At the ML-r2SCAN meta-GGA level, InCr2S4 (space group Fd-3m) shows a bulk modulus B<sub>0</sub> of 83 GPa. At the ML-r2SCAN meta-GGA level, crystalline MoVN<sub>2</sub> deposited on HfO<sub>2</sub>, with 2 O/nm² at the interface (remark: a learned potential made the glass; this method failed a lab check) shows a metal gate effective work function of 4.64 eV. According to ML-r2SCAN+rVV10, the (010) surface of In2Te2O (space group Cc) has an ionization energy of 5.59 eV. According to ML-r2SCAN with HSE06 band edges, a P interstitial (P<sub>i</sub>) in calcium phosphide CaP<sub>7</sub> (space group #14) (remark: further charges may be stable) has a (+1/0) charge transition level above the VBM of 0.94 eV.